Estimated by a model fitted to DFT

| Compound | Symmetry | Case | Method | Remark | Result |
|---|---|---|---|---|---|
| Hf0.5Zr0.5O2 in hafnia's polar orthorhombic form, with Hf and Zr in alternate (001) planes | - | Sc_Zr-Y_Hf pair | ML-HSE06 | - | binding energy (positive if they attract) (between neutral defects) 0.85 eV |
| monoclinic ZrO2 | P21/c | Se on O's site next to Te on O's site | ML-predicted HSE06 | - | binding energy (positive if they attract) (Fermi level at the host's own trapped hole's level) -1.99 eV |
| LaAlO3 | R-3c | migration of interstitial Br, rhombohedral, charge -1 | ML-r2SCAN | - | migration barrier 1.2 eV |
| 3C-SiC | F-43m | C monovacancy with Cl on the C sublattice as its nearest neighbour | estimated HSE06 | - | binding energy of the neutral pair 1.94 eV |
| wurtzite GaN | - | Li_Ga-Cr_i pair | ML-estimated HSE06 | - | binding energy (positive if they attract) (Fermi level at mid-gap) 3.44 eV |
| monoclinic HfO2 | P21/c | interstitial Li paired with Re occupying one Hf site at nearest-neighbour distance | estimated HSE06 | - | association energy for Re_Hf(+2) + Li_i(+1) → Re_Hf–Li_i(+3) -0.25 eV |
| cubic BAs | F-43m | Ca on B's site next to a vacancy of B | ML-estimated HSE06 | shallow levels aren't counted | transition level above valence band (-1/-2) 1.19 eV |
| wurtzite AlN | P63mc | As_N-Be_Al complex | ML-estimated HSE06 | - | reaction energy gain for As_N(0) + Be_Al(-1) → As_N–Be_Al(-1) 0.61 eV |
| Y2O3 | Ia-3 | F migration by the interstitial mechanism, bixbyite, charge +1 | ML-estimated r2SCAN | - | long-range migration barrier 1.94 eV |
| GeO2 | - | +3 state of P interstitial, α-quartz | surrogate r2SCAN | - | migration energy 1.63 eV |
| cubic diamond (C) | - | Al_C substitutional defect directly beside interstitial O | ML-HSE06 | - | fixed-charge binding energy for Al_C(+1) + O_i(0) → Al_C–O_i(+1) 3.23 eV |
| alpha-SnO | P4/nmm | La on Sn's site next to Y on Sn's site | ML-estimated HSE06 | - | binding energy of the 0 complex 0.3 eV |
| TiN | - | Sn on the N site paired with a N vacancy, rock-salt | ML-predicted r2SCAN | - | migration barrier 4.18 eV |
| beta-Si3N4 | - | complex of Ti on the Si site and a C_i interstitial | ML-HSE06 | - | binding energy of the +2 complex 0.55 eV |
| wurtzite BeO | - | Au_int, q = -1 | ML-estimated HSE06 | - | activation energy for migration 1.16 eV |
| tetragonal SrTiO3 | I4/mcm | Zr replacing a Ti atom next to a Be atom at an interstitial site | ML-estimated HSE06 | - | complex binding energy, Zr_Ti(0) + Be_i(+2) → Zr_Ti–Be_i(+2) -0.14 eV |
| bixbyite In2O3 | - | interstitial Ge atoms in the +4 charge state | ML-predicted r2SCAN | - | migration barrier 1.55 eV |
| ZnS | F-43m | migration of interstitial Hf, zinc-blende, charge +1 | ML-HSE06 | - | kinetic barrier to long-range diffusion 1.45 eV |
| 2H-MoS2 | P63/mmc | Zr_Mo-Fe_i pair | estimated HSE06 | shallow levels aren't counted | E(0/-1) − E_VBM 1.23 eV |
| CuAu-I ordered InGaAs2 | - | As vacancy beside substitutional Lu on the In sublattice, an ordered alloy | ML-estimated HSE06 | - | binding energy (positive if they attract) (between neutral defects) 0.18 eV |
| zinc-blende GaAs | - | Nb occupying one Ga site immediately neighbouring Nb occupying one Ga site | surrogate HSE06 | shallow levels aren't counted | transition level above valence band (+1/0) 0.72 eV |
| hafnon (HfSiO4) | - | Al on Hf's site next to Si on Hf's site | ML-predicted HSE06 | shallow levels aren't counted | position of the -2/-3 level above the VBM 5.68 eV |
| Ge | Fd-3m | K hopping via vacancies, diamond-cubic, on Ge's site, paired with a vacancy of Ge, charge -1 | ML-HSE06 | - | migration energy 1.92 eV |
| rutile SnO2 | - | nearest-neighbor pair of an extra, interstitial N atom and a Co_i interstitial | ML-estimated HSE06 | shallow levels aren't counted | transition level above valence band (+1/0) 2.56 eV |